Machine-learning estimates, not calculations

At the ML-predicted r2SCAN+rVV10 level, F-43m ScPtSb (110) deposited on P42/mnm ZnF2 (100) shows a work of separation of 1.43 J/m².

According to ML-predicted r2SCAN+rVV10, P-3m1 PdTe2(0001) on P63/mmc Na3Sb(10-10) (remark: this method failed a lab check: work of separation) has a work of separation of 0.53 J/m².

According to ML-predicted r2SCAN+rVV10, P4/mmm FePt (100) deposited on P-62m TaN (11-20) has a work of separation of 2.93 J/m².

According to ML-predicted r2SCAN+rVV10, Fd-3m Ti2C(100) on P-3m1 Zr5Te6(10-11) has a work of separation of 1.67 J/m².

According to ML-predicted r2SCAN+rVV10, P21/m HfTe3(001) on Fm-3m Cu(110) has a work of separation of 1.34 J/m².

According to ML-predicted r2SCAN+rVV10, Pnma Ca3SiO (001) deposited on P42/mnm ZnF2 (110) has a work of separation of 1.73 J/m².

According to ML-predicted r2SCAN+rVV10, P63/mmc WS2 (0001) deposited on R-3m Ba3P2O8 (0001) has a work of separation of 0.33 J/m².

According to ML-predicted r2SCAN+rVV10, P6/mmm ScB2(11-20) on I41/amd TaBO4(110) (remark: this method failed a lab check: work of separation) has a work of separation of 1.95 J/m².